Estimates, from a fitted model

IIRC the ML-estimated refractive index of NH$_{4}$IO$_{3}$ is around 1.69. The room-temperature ML-estimated refractive index n of Pd$_{0.08}$Ga$_{0.92}$Sb comes to 4.26. Q: What is the ML-estimated refractive index of AgCO?
A: 2.11.